Crystal & Space group & System & Theory & Remark & Result \\
\hline
MgTa2O6 & Pbcn & hydrogen at an interstitial site & ML-r²SCAN with HSE06 band edges & further charges may be stable & trap level E_t − E_v (+/0) 4.56 eV \\
PaHg2SbO6 & P-6 & - & ML-r2SCAN & - & B_0 91 GPa \\
Zr5Si3(0001)/InSb(100) & - & - & ML-r²SCAN+rVV10 with HSE06 band edges & this method failed a lab check & n-type SBH -0.11 eV \\
ordered Al0.875Ga0.125Te0.875Se0.125 & Pmmn & - & ML-HSE06 & - & estimated energy band gap 1.68 eV \\
Cs3SnPo3 & C2/m & Sn vacancy & ML-r²SCAN with HSE06 band edges & further charges may be stable & trap level E_t − E_v (+/0) 0.48 eV \\
amorphous SiO2/HfO2 with a dipole layer of Te oxide (3.6×10¹⁴ cations/cm²) & - & - & ML-r2SCAN & a learned potential made the glass; this method failed a lab check; the HfO2 is largely crystalline & Vth change -0.913 V \\
Pnma PtGe(101) on P-3m1 SrMg2As2(0001) & - & - & ML-r²SCAN+rVV10 & this method failed a lab check & work of separation 1.43 J/m^2 \\
Al3Sn5As3IrO18 & P1 & - & ML-r²SCAN+rVV10 & - & rigidity modulus 31.8 GPa \\
Fm-3m PtSn2(111) on R-3m MgCN2(01-12) & - & - & ML-r²SCAN+rVV10 with HSE06 band edges & this method failed a lab check & n-type SBH 2.66 eV \\
Li2HgSiO4 & I-42m & - & ML-r2SCAN & without LO-TO splitting & maximum zone-center phonon frequency (no LO-TO splitting) 852 1/cm \\
Ag4Au3Ga & Immm & - & ML-r2SCAN & - & Drude plasma frequency 7.03 eV \\
Gd7YNb8O32 & C2 & - & ML-r2SCAN & - & hole mass 4.1 m0 \\
RbLi2Sb & Pmmn & lithium vacancy & ML-r²SCAN with HSE06 band edges & further charges may be stable & trap level E_t − E_v (+/0) 0.01 eV \\
GaAs/HgxZn1−xS (x = 0.625) heterostructure, strained to In0.49Ga0.51As (110) & - & - & ML-HSE06 + SOC & this method failed a lab check & E_v(GaAs) - E_v(Hg0.625Zn0.375S) 0.87 eV \\
Li3MgScTe4 & Pbcn & - & ML-r2SCAN & - & static dielectric constant 13.4 \\
Mn5Ge3(0001)/ZnSiN2(100) interface & - & - & ML-r²SCAN+rVV10 & this method failed a lab check & work of separation 2.16 J/m^2 \\
KSmS2(0001)/tetragonal HfO2(001) heterostructure & - & - & ML-r²SCAN+rVV10 with HSE06 band edges & 4f levels left out & E_v(KSmS2) - E_v(HfO2) 5.50 eV \\
RbBaPbF5 & Cc & - & ML-r²SCAN+U & - & hole mass 3.10 m0 \\
GaSb/Al0.4375Ga0.5625Sb on In0.375Al0.625P(001) & - & - & ML-HSE06 + SOC & this method failed a lab check & E_v(GaSb) - E_v(Al0.4375Ga0.5625Sb) 0.22 eV \\
monolayer MoSi2N4 on TaC(100) & - & - & ML-r²SCAN+rVV10 with HSE06 band edges & this method failed a lab check & n-type SBH 0.01 eV \\
1L-α-In2Se3 (octahedral In down) contacted by As(0001) & - & - & ML-r²SCAN+rVV10 & - & W_ad (unrelaxed) 0.29 J/m^2 \\
CdAl2Se4 & I-4 & (100) surface & ML-r2SCAN & - & ionisation energy 6.19 eV \\
Al0.51Nb0.49O1.99 glass & - & - & ML-r²SCAN+rVV10 & a learned potential made the glass & ρ 4.00 g cm⁻³ \\
K4BeOS2 & P21/c & - & ML-HSE06 & - & estimated energy band gap 3.69 eV \\
La2ScAg & P4/mmm & - & ML-r2SCAN & - & Drude plasma frequency 3.42 eV \\
In0.4375Al0.5625As0.75Sb0.25/AlAs1−xSbx (x = 0.8125) heterostructure, strained to InP (110) & - & - & ML-HSE06 + SOC & this method failed a lab check & E_v(In0.4375Al0.5625As0.75Sb0.25) - E_v(AlAs0.1875Sb0.8125) -0.28 eV \\
NaNbSc2 & P3121 & - & ML-HSE06 & - & estimated energy band gap 0.00 eV \\
Hg in Pt at 650 K & - & - & ML-r2SCAN & - & grain boundary segregation free energy -0.33 eV \\
PtSe2(0001)/Dy2O3(110) & - & - & ML-r²SCAN+rVV10 with HSE06 band edges & this method failed a lab check; 4f levels left out & n-type SBH 3.85 eV \\
Y2NiO4 & I4/mmm & - & ML-r²SCAN+U & - & hole mass 0.91 m0 \\
RuGe & Pm-3m & - & ML-r2SCAN & - & estimated energy band gap 0.00 eV \\
interface between RhPb2 and GaN(0001) & - & - & ML-r²SCAN with HSE06 band edges & this method failed a lab check & n-type SBH 0.63 eV \\